Surrogate-model predictions

formula & method & remark & work of separation [J/m^2] \\
\hline
LaH2 (111) on top of PtIn2 (111) & estimated r²SCAN+rVV10 & - & 1.33 \\
I4/mmm ZrH2(101) on P6/mmm NbAu2(11-20) & estimated r²SCAN+rVV10 & - & 2.92 \\
Rh(001) on Ta2B(101) (CuAl2 structure) & estimated r²SCAN+rVV10 & this method has passed no lab check, and failed one on pairs that react & 5.7 \\
CoGa (110) on top of CuInS2 (101) & estimated r²SCAN+rVV10 & this method failed a lab check: work of separation & 1.29 \\
RbCl (100) on top of MgF2 (100) & estimated r²SCAN+rVV10 & - & 0.37 \\
TiSe2 (0001) on top of PdTe (0001) & estimated r²SCAN+rVV10 & - & 0.81 \\
Lu (0001) on top of PdSb2 (111) & estimated r²SCAN+rVV10 & - & 3.44 \\
ScGe (001) on top of LaRh2 (110) & estimated r²SCAN+rVV10 & - & 3.28 \\